{"compound": "AuAl2 on top of AlN (10-10)", "method": "ML-r2SCAN", "energy per unit interface area [J/m2]": 1.95}
{"compound": "RhGeTe", "space_group": "#61", "system": "fluorine dopant on a tellurium site, Δμ at the growth limit of lowest defect ΔH_f", "method": "ML-r²SCAN with HSE06 band edges", "remark": "further charges may be stable", "formation energy with the Fermi level at midgap [eV]": 1.91}
{"compound": "SrGeO3/KNbO3 heterojunction (substrate: SrTiO3(001))", "method": "an ML model of a dielectric-dependent hybrid + spin-orbit coupling", "remark": "this method failed a lab check", "conduction band offset (KNbO3 relative to SrGeO3) [eV]": 0.59}
{"compound": "CaCu4O3", "space_group": "P-1", "system": "neutral O vacancy, O-rich", "method": "ML-r2SCAN", "formation enthalpy [eV]": 3.23}
{"compound": "PtRhAgCo", "space_group": "#47", "method": "ML-r2SCAN", "intraband plasma frequency [eV]": 5.74}
{"compound": "GaAs0.0625Sb0.9375/GaSb on InAs(110)", "method": "ML-HSE06 + spin-orbit coupling", "remark": "this method failed a lab check", "conduction band offset (GaSb relative to GaAs0.0625Sb0.9375) [eV]": 0.13}
{"compound": "K3AsSeS3", "space_group": "#173", "method": "ML-r²SCAN+rVV10", "enthalpy of formation [eV/atom]": -1.01}
{"compound": "IrSn on top of Ge (100)", "method": "ML-r2SCAN", "energy per unit interface area [J/m2]": 0.58}
{"compound": "Ag (001)/RuSi (110) interface", "method": "ML-r²SCAN+rVV10", "remark": "this method failed a lab check", "interfacial cleavage energy [J/m2]": 2.31}
{"compound": "cubic La (111) with an YMg (110) overlayer", "method": "ML-r²SCAN+rVV10", "remark": "this method failed a lab check", "work of separation (WoS) [J/m2]": 1.83}
{"compound": "NaYBeF6", "space_group": "P21/m", "method": "ML-HSE06", "predicted energy band gap [eV]": 9.95}
{"compound": "melt-quenched amorphous Si-Al-O-N (cation ratio Si:Al = 57:43, N/(N+O) = 0.27)", "method": "ML-r²SCAN+rVV10", "remark": "a learned potential made the glass", "gravimetric density [g/cm3]": 2.82}
{"compound": "Ca2SF2", "space_group": "#164", "system": "(0001) slab", "method": "ML-r2SCAN", "ionization energy [eV]": 5.32}
{"compound": "CuGe2Bi3O11", "space_group": "#139", "method": "ML-r2SCAN", "predicted energy band gap [eV]": 0.00}
{"compound": "Cu4Ho8Ba5O21", "space_group": "#87", "method": "ML-r2SCAN", "electron band mass [m_0]": 13.1}
{"compound": "melt-quenched amorphous Y0.46Si0.45Ta0.09Ox", "method": "an ML model of a learned potential", "specific mass [g/cm3]": 4.27}